Neither calculated nor measured, every value below is a machine-learned model's estimate of what the named method would find. Some random noise has been added.

The ML-estimated r2SCAN prediction for the interfacial work of separation (both surfaces relaxed, impurity retained by the one that binds it more strongly) of the Pt(111)/rutile-type GeO2(110) junction incorporating Mg at 0.58 monolayer coverage (remark: not checked against measurements) is 1.87 J/m².
As for the Co interstitial at the boundary between Si(001) and a film of NbC (remark: an idealized interface), the bulk-to-interface transfer energy (dopant energy at the best interface site minus that in the semiconductor) with ML-estimated r2SCAN comes out at -3.27 eV.
In the ML-estimated r2SCAN description of Ta at an interstitial site in the interfacial region of Li/SiGe(001) (remark: an idealized interface), the minimum segregation energy (interface minus semiconductor interior, at the most favourable site) is -2.08 eV.
Method: ML-estimated r2SCAN; property: work of separation (relaxed, with the impurity staying on whichever surface gives the lower energy); structure: Cr(110) deposited over H at 8.0 atoms per nm² on anti-CdI2-type Ta2C(01-11) (remark: not checked against measurements); value: 3.6 J/m².
ML-estimated r2SCAN | substitutional Bi at the buried interface of Cr3Si-covered Si(001) (remark: an idealized interface) | dopant segregation energy (best interface site relative to the semiconductor interior, negative if the interface is preferred) | -1.1 eV
